1. amorphous Ta70Fe30 oxide: ML-r2SCAN with HSE06's shift (remark: a learned potential made the glass; this method failed a lab check) estimated optical gap E_opt from Tauc extrapolation 4.4 eV
2. amorphous As17Zn10Al5Se68: ML-r2SCAN with HSE06's shift (remark: a learned potential made the glass; this method failed a lab check) estimated optical gap E_opt from Tauc extrapolation 1.5 eV
3. non-crystalline 51.4SiO2-36.9HfO2-7.3Y2O3-4.5Al2O3 (mol%): ML-r2SCAN with HSE06's shift (remark: a learned potential made the glass; this method failed a lab check) estimated optical gap E_opt from Tauc extrapolation 6.1 eV
4. amorphous Sb41Te38Se21: ML-r2SCAN with HSE06's shift (remark: a learned potential made the glass; this method failed a lab check) estimated optical gap E_opt from Tauc extrapolation 0.8 eV
5. amorphous Sb31Ga19Si46Se4: ML-r2SCAN with HSE06's shift (remark: a learned potential made the glass; this method failed a lab check) estimated optical gap E_opt from Tauc extrapolation 0.7 eV
6. amorphous Mg86Bi14 oxide: ML-r2SCAN with HSE06's shift (remark: a learned potential made the glass; this method failed a lab check) estimated optical gap E_opt from Tauc extrapolation 3.5 eV
7. non-crystalline Hf0.72Si0.28O1.24N0.507: ML-r2SCAN with HSE06's shift (remark: a learned potential made the glass; this method failed a lab check) estimated optical gap E_opt from Tauc extrapolation 4.0 eV
8. non-crystalline As25Sb19Si8Se48: ML-r2SCAN with HSE06's shift (remark: a learned potential made the glass; this method failed a lab check) estimated optical gap E_opt from Tauc extrapolation 1.3 eV